## RuAl (110)/ML PtSe₂ contact
ML-r2SCAN+rVV10 results
rigid work of separation: 1.81 J m-2

## TaSe₃ (001) (P2₁/m)/YSi₂ (001) (I4₁/amd) interface
ML-r2SCAN+rVV10 results
remark: this method failed a lab check
work of separation per unit area: 0.70 J m-2

## MnPd (110) (P4/mmm) on top of BaTiO₃ (112̄0) (R3m)
ML-r2SCAN+rVV10 with HSE06 band edges results
remark: this method failed a lab check
n-SBH: 0.27 eV

## SrCaLu₂O₅ [Cmc2₁, orthorhombic], at 300 K
ML-r²SCAN results
κL (isotopically pure): 4.4 W m⁻¹ K⁻¹

## YIn contact to InP (001)
ML-r2SCAN with HSE06 band edges results
remark: this method failed a lab check
n-SBH: 0.02 eV

## In₃SbTe₃ [Cm, monoclinic]
ML-r2SCAN+rVV10 results
E_f: -0.34 eV/atom

## NiSi₂ contact to CdS (0001̄)
ML-r²SCAN results
interfacial energy σ: 0.81 J m-2

## LaSF (001) (P4/nmm)/BaHgO₂ (101̄2) (P3₁21) heterostructure, fit 2
ML-r2SCAN+rVV10 with HSE06 band edges results
valence band offset ΔEv (positive if lower in BaHgO₂): 0.40 eV

## Gd₃SnB₁₂NCl₁₈ [Cm, monoclinic]
ML-r²SCAN results
estimated E_gap: 1.67 eV

## MnNi₄Zn [C2/m, monoclinic], single Zn ↔ Ni site swap, charge: 0
ML-r²SCAN results
energy required to interchange two atoms on nearby lattice sites: 0.00 eV

## C₄H₁₄CdCl₂N₂O₅S [P2₁, monoclinic], Cl vacancy hopping, ion charge: -1, path: the easiest
ML-HSE06 on a learned potential's paths results
E_mig: 0.90 eV

## LaSnS [P4/nmm, tetragonal]
ML-r2SCAN+rVV10 results
bulk modulus B: 69 GPa